Neural-network predictions for real and hypothetical materials (not simulated directly)

With ML-r2SCAN meta-GGA, we obtain for Sr$_2$La$_3$Sc$_2$ (C2/m, #12) an interband ε$_2$ at 0.5 eV of 70.